Estimated by a model fitted to DFT

formula, functional, remark, work of separation [J/m²]
KSmS₂ (101̄4) covered by PbSe (110), ML-estimated r²SCAN+rVV10, -, 0.46
TiSi (001) covered by Ru₇B₃ (0001), ML-estimated r²SCAN+rVV10, -, 5.1
Cu (111) covered by Ni₂B (101), ML-estimated r²SCAN+rVV10, -, 3.61
AgMg(110) on HfN(001) (rock salt structure), ML-estimated r²SCAN+rVV10, "this method has passed no lab check, and failed one on pairs that react", 1.76
P63/m Nb3Te4(10-10) on Pm-3m LaPd3(110), ML-estimated r²SCAN+rVV10, -, 1.95
CuInS₂ (110) covered by Ta (100), ML-estimated r²SCAN+rVV10, this method failed a lab check: work of separation, 3
Pm-3m Ni3Si(100) on Fm-3m SrS(100), ML-estimated r²SCAN+rVV10, this method failed a lab check: work of separation, 1.43
C2/m Ni3Sn4(001) on Fm-3m PbSe(111), ML-estimated r²SCAN+rVV10, this method failed a lab check: work of separation, 0.65
P-3m1 La2O2S(0001) on Fm-3m Tl2PtCl6(110), ML-estimated r²SCAN+rVV10, -, 0.29
cubic SrZrO₃ (110) covered by Cs₂SnCl₆ (110), ML-estimated r²SCAN+rVV10, -, 0.33
In₆S₇ (001) covered by NbGa₃ (101), ML-estimated r²SCAN+rVV10, this method failed a lab check: work of separation, 1.63
P6422 TaSi2(10-10) on I-42d AgGaTe2(101), ML-estimated r²SCAN+rVV10, this method failed a lab check: work of separation, 1.5
SiO₂ (001) (P4₁2₁2) covered by HoHg (110), ML-estimated r²SCAN+rVV10, this method failed a lab check: work of separation, 2.67
F-43m InAs(110) on Fddd Sc2Te3(001), ML-estimated r²SCAN+rVV10, -, 0.96
LiI (100) covered by Cr₃C₂ (001), ML-estimated r²SCAN+rVV10, this method failed a lab check: work of separation, 0.66
Nb₃Ge (100) covered by ZrW₂ (110), ML-estimated r²SCAN+rVV10, -, 5.09